Machine-learning estimates, not calculations

At the estimated HSE06 level, diffusing Zr interstitials, q = 0 in BAs (zinc-blende) shows a rate-limiting migration barrier of 2.6 eV. According to surrogate r2SCAN, Cu in interstitial configuration, q = 0 in MoS2 (space group P63/mmc) (bulk 2H) has an activation energy for migration of 0.59 eV. At the ML-r2SCAN level, Mn(Si) diffusing via V(Si) in fluorite-type NiSi2 shows an activation energy for migration of 1.85 eV. At the ML-predicted r2SCAN level, interstitially diffusing Ge in the +4 charge state in In2O3 (bixbyite) shows an energy barrier for diffusion (excluding formation) of 1.49 eV.